Surrogate-model predictions

[ML-predicted hybrid DFT (HSE06)] 4H-SiC [P63mc], S on C's site next to Sn on C's site: binding energy of the complex for neutral pair from neutral constituents (isolated defects minus complex) = 0.06 eV